Machine-learning estimates, not calculations

At the ML-r2SCAN+rVV10 level, Nb(110) covered by Th(110) shows a work of separation of 2.85 J/m².
At the ML-r2SCAN+rVV10 level, Bi2Se3(0001) covered by ScS(100) (remark: this method failed a lab check: work of separation) shows a work of separation of 0.7 J/m².
According to ML-r2SCAN+rVV10, RbCaF3(100) covered by SrTl(100) (remark: this method failed a lab check: work of separation) has a work of separation of 0.53 J/m².
At the ML-r2SCAN+rVV10 level, Cd(0001) in contact with SnO2(101) (remark: this method failed a lab check: a work of adhesion's change between two substrates) shows a work of separation of 1.15 J/m².
According to ML-r2SCAN+rVV10, Ag2GeS3(100) covered by CdTe(110) has a work of separation of 0.26 J/m².
According to ML-r2SCAN+rVV10, ZrS2(0001) covered by cubic GaN(111)A has a work of separation of 1.27 J/m².
At the ML-r2SCAN+rVV10 level, SrTiO3(100) covered by V3B2(201) (remark: this method failed a lab check: work of separation) shows a work of separation of 2.32 J/m².
At the ML-r2SCAN+rVV10 level, P63/mmc Tm(0001) on P21/c MoO2(010) shows a work of separation of 3.92 J/m².
At the ML-r2SCAN+rVV10 level, SrBiO3(010) covered by Cr(110) (remark: this method failed a lab check: work of separation) shows a work of separation of 4.05 J/m².
At the ML-r2SCAN+rVV10 level, Rh(110) covered by Rh2P(110) shows a work of separation of 4.19 J/m².
According to ML-r2SCAN+rVV10, RuAl2(001) covered by SnSe(100) (Pnma) has a work of separation of 1.15 J/m².
According to ML-r2SCAN+rVV10, Ca2PI(0001) covered by RuAl(111) (remark: this method failed a lab check: work of separation) has a work of separation of 0.88 J/m².